Estimates from a network trained on simulations for possibly hypothetical materials.

When Ca₂NiAs₃ (Fmmm) is calculated with ML-r²SCAN, the width of the energy range where the principal components of Re ε differ in sign is 0.000 eV.